ML-r2SCAN with HSE06 band edges predicts that an Al-on-Zn substitution (Al_Zn) in Bi6ZnO7(PO4)2 (C2, No. 5) (in the growth environment that most promotes this defect) (remark: further charges may be stable) has a formation energy for EF in the middle of the band gap of -0.50 eV.
ML-r2SCAN+rVV10 with HSE06 band edges gives Zn vacancy in Ag14Zn2Te9 (P-1) (in the growth that favours it most) (remark: further charges may be stable) a formation energy for EF in the middle of the band gap of 0.05 eV.
an ML model of the study of a defect (r2SCAN, against HSE06's band edges) predicts that an O interstitial (O_i) in strontium vanadium oxide (Sr5V3O13) (P-6, No. 174) (remark: further charges may be stable) has a defect formation energy at mid-gap under the most favorable growth conditions of 1.29 eV.
an ML model of the study of a defect (r2SCAN, against HSE06's band edges) predicts that H at an interstitial site (H_i) in rubidium technetium nitride (Rb3TcN3) (P2_1/c, No. 14) (remark: further charges may be stable) has a defect formation energy at mid-gap under the most favorable growth conditions of 1.09 eV.